ZrIr3As2 (space group C2/m), neutral Zr vacancy; ML-r²SCAN; net magnetic moment of the vacancy supercell relative to the pristine supercell -0.005 μB
TeLa (space group Cmcm), V$_{\mathrm{Te}}$[0]; ML-r²SCAN; net magnetic moment of the vacancy supercell relative to the pristine supercell 0.000 μB
CuGaAl$_2$As$_2$S$_2$ (space group P-4m2), V$_{\mathrm{Cu}}$[0]; ML-r2SCAN+rVV10; net magnetic moment of the vacancy supercell relative to the pristine supercell 0.004 μB
CdBe4O5 (space group I-4m2), neutral O vacancy; ML-r²SCAN; net magnetic moment of the vacancy supercell relative to the pristine supercell 0.001 μB